monoclinic Sc$_{3}$MnSi$_{4}$W$_{4}$ in C2/m by ML-r2SCAN => plasma frequency along the direction where it is lowest 1.7 eV
monoclinic Se$_{5}$PbBi$_{4}$ in C2/m by ML-r2SCAN+rVV10 => plasma frequency along the direction where it is lowest 0.8 eV
orthorhombic RhMnLa$_{2}$Si$_{4}$ in Amm2 by ML-r2SCAN => plasma frequency along the direction where it is lowest 1.6 eV
monoclinic Fe$_{5}$Zr$_{3}$As$_{4}$ in Pm by ML-r2SCAN => plasma frequency along the direction where it is lowest 0.9 eV
monoclinic ScNiLaS$_{3}$ in P2$_{1}$/m by ML-r2SCAN => plasma frequency along the direction where it is lowest 0.5 eV
Ga3CrAu12 in P4/mmm by ML-r2SCAN => plasma frequency along the direction where it is lowest 5.5 eV
Nb6VAg in Cmmm by ML-r2SCAN => plasma frequency along the direction where it is lowest 3.6 eV
trigonal ScAu$_{4}$Pd$_{7}$ in P$\bar{3}$m1 by ML-r2SCAN => plasma frequency along the direction where it is lowest 3.9 eV
monoclinic AlPtCa$_{2}$O$_{6}$ in P2$_{1}$/c by ML-r2SCAN => plasma frequency along the direction where it is lowest 1.5 eV
CaPtGe in Pnma by ML-r2SCAN => plasma frequency along the direction where it is lowest 3.4 eV
Rh2PtGe4 in R-3m by ML-r2SCAN => plasma frequency along the direction where it is lowest 4.4 eV
Y6As7WS7 in I4mm by ML-r2SCAN+rVV10 => plasma frequency along the direction where it is lowest 0.2 eV
orthorhombic Co$_{2}$Zr$_{3}$Ge$_{3}$ in Pnma by ML-r2SCAN => plasma frequency along the direction where it is lowest 1.5 eV
rhombohedral IrBiS$_{2}$ in R$\bar{3}$m by ML-r2SCAN => plasma frequency along the direction where it is lowest 1.3 eV
monoclinic Ir$_{2}$Cu$_{2}$RhNiHf$_{2}$ in P2$_{1}$/m by ML-r2SCAN => plasma frequency along the direction where it is lowest 3.2 eV
tetragonal Ru$_{5}$Co$_{4}$Nb in P4/mmm by ML-r2SCAN => plasma frequency along the direction where it is lowest 3.0 eV